1. ZnGa3SnBi3Sb in No. 123: ML-r2SCAN+rVV10 opaque-surface solar absorptance α_sol 19 %
2. Sb6As5 in No. 12: ML-r2SCAN+rVV10 opaque-surface solar absorptance α_sol 26 %
3. CaInGaBi in Pmmm: ML-r2SCAN+rVV10 opaque-surface solar absorptance α_sol 23 %
4. LaCeAg12Ge4 in No. 123: ML-r2SCAN opaque-surface solar absorptance α_sol 37 %
5. Dy5Ga3 in No. 140: ML-r2SCAN opaque-surface solar absorptance α_sol 44 %
6. BaIrSc2 in Cmcm: ML-r2SCAN opaque-surface solar absorptance α_sol 48 %
7. Ti2CO in No. 166: ML-r2SCAN opaque-surface solar absorptance α_sol 40 %
8. VMnNiZn in No. 131: ML-r2SCAN opaque-surface solar absorptance α_sol 42 %
9. HfCo3Si2 in No. 59: ML-r2SCAN opaque-surface solar absorptance α_sol 46 %
10. HfMn2Ge in No. 123: ML-r2SCAN opaque-surface solar absorptance α_sol 44 %
11. Mg12CoCu3Pd8 in No. 44: ML-r2SCAN opaque-surface solar absorptance α_sol 26 %
12. La4Ni2Au3 in P-3m1: ML-r2SCAN opaque-surface solar absorptance α_sol 39 %
13. CaTb11In9Ni4 in No. 63: ML-r2SCAN opaque-surface solar absorptance α_sol 44 %
14. Ti4InC2Bi in No. 187: ML-r2SCAN opaque-surface solar absorptance α_sol 44 %
15. NdHf3S6 in No. 141: ML-r2SCAN opaque-surface solar absorptance α_sol 58 %
16. TlTaS2 in No. 160: ML-r2SCAN opaque-surface solar absorptance α_sol 57 %
17. Ba2Sc3Au in R-3m: ML-r2SCAN opaque-surface solar absorptance α_sol 43 %
18. Ho3Ir2Zn3 in Cmcm: ML-r2SCAN opaque-surface solar absorptance α_sol 40 %
19. CrCo5Ga4 in No. 123: ML-r2SCAN opaque-surface solar absorptance α_sol 46 %
20. Nb3Au4Sn in Im-3m: ML-r2SCAN opaque-surface solar absorptance α_sol 39 %
21. Hf2TiInB in P4/mmm: ML-r2SCAN opaque-surface solar absorptance α_sol 51 %
22. Ba2ZnGe2 in No. 12: ML-r2SCAN opaque-surface solar absorptance α_sol 55 %
23. Sc3AgGa8 in No. 160: ML-r2SCAN opaque-surface solar absorptance α_sol 36 %
24. CaNiPdAs2 in No. 166: ML-r2SCAN opaque-surface solar absorptance α_sol 44 %